Read every value below as a machine-learned estimate of what the stated method would give, not as a calculation or measurement. Some random noise has been added.

With exchange and correlation described by estimated r²SCAN, the interfacial work of separation for O-terminated PtCoO2(0001) coated with Au(111), with F at 2.1 atoms per nm² at the boundary (remark: not checked against measurements) is 0.1 J m⁻².
For substitutional Ag on the Ge site neighboring substitutional Co on the Si site in zincblende Si0.5Ge0.5 (alloy with ordered site occupancy), the E_bind (neutral defects, energy cost of separating the pair) expected from estimated HSE is about 0.1 eV.
For reference, the estimated HSE neutral binding energy (referenced to the two isolated neutral defects, positive if pairing is favoured) for the Zr-on-Mo substitution in the first coordination shell of an extra Cu atom on the monolayer in 1L-MoSe2 is 1.8 eV.
Estimated HSE puts the binding energy (positive if they attract) (between neutral defects) for B on Si's site next to La on Si's site in diamond cubic Si (Fd-3m) at 1.05 eV.
At the estimated r²SCAN level, the work of separation for Au(001) in contact with TaN-terminated Ta2N(10-11) across an interface containing 2.1e14 Ti atoms per square centimetre (remark: not checked against measurements) is about 2.3 J m⁻².
For the Mg_Ge substitutional defect at an interface site in the YRh5/Ge(111) stack (remark: an idealized interface), the segregation energy per dopant atom at the estimated r²SCAN level of theory is -1.4 eV.
For reference, the estimated HSE binding energy (neutral defects, positive if bound) for a pair made of a F-on-S substitution and a C interstitial defect in 2H-WS2 (P6_3/mmc) is about 2.7 eV.
Here the interfacial work of separation (both surfaces relaxed, impurity retained by the one that binds it more strongly) for an overlayer of Ir(111) on Na2O(111) with 5.8e14 Cr atoms per square centimetre at the buried interface (remark: this method failed a lab check: a work of adhesion's change between two substrates) is given by estimated r²SCAN+rVV10 as about 2.72 J m⁻².
Evaluating the association energy (positive means attraction) for neutral pair from neutral constituents for vanadium on In's site next to interstitial Sc in CuAu-I ordered InGaAs2 (P-4m2, an ordered alloy) with estimated HSE gives 1.0 eV.
In this work, the relaxed adhesion energy (work per area to split the interface, minimized over which surface keeps the impurity) for a layer of Mg(0001) on a substrate of W-terminated W2B(001) with 8.1 H atoms per square nanometre sandwiched between them (remark: not checked against measurements) at the estimated r²SCAN level is 2.12 J m⁻².
Within the estimated HSE approximation, the binding energy (positive if they attract) (between neutral defects) for a Ga atom occupying a Ge lattice site paired with a S atom occupying a Ge lattice site in zinc-blende Si0.5Ge0.5 (an ordered alloy) takes the value about 1.2 eV.
Method: estimated r²SCAN; property: segregation energy (energy change on moving the dopant from inside the semiconductor to its most stable interface site); structure: a substitutional Be atom at the Si(001) face beneath a layer of Ti3Sb (remark: an idealized interface); value: -2.1 eV.
The short answer is that the estimated r²SCAN+rVV10 relaxed work of separation for the Nb(110)/HfN(110) interface with C at an areal density of 7.5 nm^-2 (remark: this method has passed no lab check, and failed one on pairs that react) is 3.18 J m⁻².
The estimated HSE complex binding energy (energy released on pairing) for neutral defects for interstitial Au next to interstitial C in diamond-cubic Ge (Fd-3m) is about 1.18 eV.
The table lists the estimated r²SCAN best-site segregation energy for Ge on the Si sublattice at an interface site in the Hf5Ga3/Si(001) stack (remark: an idealized interface) as about -0.1 eV.
Modelling vanadium incorporated on the Ge sublattice paired with S incorporated on the Ge sublattice in zinc-blende Si0.5Ge0.5 (F-43m, an ordered alloy) with estimated HSE, one finds that the binding energy (positive if they attract) (between neutral defects) is 1.17 eV.
Estimated r²SCAN+rVV10 predicts the interfacial work of separation (both surfaces relaxed, impurity retained by the one that binds it more strongly) for an interface holding a sheet density of 9.9e14 O atoms per cm² between Co(0001) and N-terminated MoN(11-20) (remark: this method has passed no lab check, and failed one on pairs that react) to be 0.8 J m⁻².
